| Compound | Functional | Remark | Work of separation [J m-2] |
|---|---|---|---|
| Fm-3m Al(100) on I-42m Cu2HgSiTe4(110) | ML-r2SCAN+rVV10 | this method failed a lab check | 0.95 |
| CaSnN₂(110) [I-42d] covered by cubic SrF₂(111) | ML-r2SCAN+rVV10 | this method failed a lab check | 0.82 |
| cubic SrTiO₃(100) covered by hexagonal MoP(0001), coincidence cell 2 | ML-r2SCAN+rVV10 | this method failed a lab check | 2.59 |
| orthorhombic AuSn₄(010) covered by cubic Al(111) | ML-r2SCAN+rVV10 | this method failed a lab check | 1.19 |
| orthorhombic CrSBr(001) covered by tetragonal MnPt(101) | ML-r2SCAN+rVV10 | this method failed a lab check | 0.56 |
| Fd-3m NdMg2(110) on F-43m InAs(110) | ML-r2SCAN+rVV10 | this method failed a lab check | 1.95 |
| P-3m1 TiSe2(0001) on Fddd TiSi2(111), fit 2 | ML-r2SCAN+rVV10 | this method failed a lab check | 0.58 |
| Fd-3m Ge(110) on Fd-3m MgRh2O4(100) | ML-r2SCAN+rVV10 | this method failed a lab check | 2.87 |
| cubic Sc₂O₃(110) covered by cubic LaAlO₃(110) | ML-r2SCAN+rVV10 | this method failed a lab check | 1.83 |
| orthorhombic Sr₃SiO(001) covered by cubic ErAuSn(110), coincidence cell 2 | ML-r2SCAN+rVV10 | this method failed a lab check | 1.40 |
| P63/m Si3N4(0001) on P-3m1 SrMg2Sb2(10-11), fit 2 | ML-r2SCAN+rVV10 | this method failed a lab check | 1.84 |
| orthorhombic Zn₂PN₃(100) covered by cubic HfRu(110) | ML-r2SCAN+rVV10 | this method failed a lab check | 2.42 |
| P-31m Ta2N(10-10) on P63/mmc Ru(0001) | ML-r2SCAN+rVV10 | this method failed a lab check | 4.56 |
| orthorhombic Zn₂SnO₄(010) [spinel (110)] covered by hexagonal Na₃As(10-11) | ML-r2SCAN+rVV10 | this method failed a lab check | 1.87 |
| hexagonal Cr₂AlC(10-10) covered by cubic Na(110), coincidence cell 4 | ML-r2SCAN+rVV10 | this method failed a lab check | 1.07 |
| cubic BAs(111)A covered by tetragonal NbBO₄(110), coincidence cell 2 | ML-r2SCAN+rVV10 | this method failed a lab check | 1.52 |
| trigonal CaMg₂Bi₂(0001) covered by TaN(10-11) [P-62m] | ML-r2SCAN+rVV10 | this method failed a lab check | 1.44 |
| P42/mbc PdSe(100) on P-62m Pd2Si(11-21) | ML-r2SCAN+rVV10 | this method failed a lab check | 1.86 |
| cubic Pd(111) covered by orthorhombic Ti₃B₄(001) | ML-r2SCAN+rVV10 | this method failed a lab check | 4.43 |
| Fm-3m NaF(100) on P4/nmm Ba2OTe(001) | ML-r2SCAN+rVV10 | this method failed a lab check | 0.27 |
| Pnma Sn2S3(101) on P3121 GeO2(10-11), fit 3 | ML-r2SCAN+rVV10 | this method failed a lab check | 0.69 |
| hexagonal Ru(0001) covered by cubic LaAlO₃(110), coincidence cell 3 | ML-r2SCAN+rVV10 | this method failed a lab check | 1.85 |
| P6/mmm HfB2(0001) on Cmc21 Bi2SiO5(110) | ML-r2SCAN+rVV10 | this method failed a lab check | 3.53 |
| R-3c AlF3(01-12) on Pm-3m LuMg(110) | ML-r2SCAN+rVV10 | this method failed a lab check | 1.47 |
| trigonal Nd₂O₃(0001) covered by cubic PrCd(100) | ML-r2SCAN+rVV10 | this method failed a lab check | 1.32 |
| I-42m Ag2ZnSnS4(110) on Fm-3m BaS(100) | ML-r2SCAN+rVV10 | this method failed a lab check | 0.58 |
| tetragonal HfSiO₄(100) covered by orthorhombic V₃B₄(112) | ML-r2SCAN+rVV10 | this method failed a lab check | 1.30 |
| cubic AlSb(110) covered by cubic LaZn(110) | ML-r2SCAN+rVV10 | this method failed a lab check | 1.61 |
| R-3c Al2O3(01-12) on I-43m Ca4Al6O13(100) | ML-r2SCAN+rVV10 | this method failed a lab check | 1.37 |
| cubic LaSn₃(111) covered by tetragonal LaOF(100) | ML-r2SCAN+rVV10 | this method failed a lab check | 0.98 |
| cubic GaN(100) covered by hexagonal CuAlO₂(11-20) | ML-r2SCAN+rVV10 | this method failed a lab check | 2.67 |
| Pnma SrHfO3(001) on P21/c LaTaO4(100) | ML-r2SCAN+rVV10 | this method failed a lab check | 1.50 |